Estimated by a model fitted to DFT

Compound; Functional; Interfacial work of separation [J m⁻²]
P-6m2 ZrTe(10-10)/I-43d Y2C3(100); estimated r²SCAN+rVV10; 1.28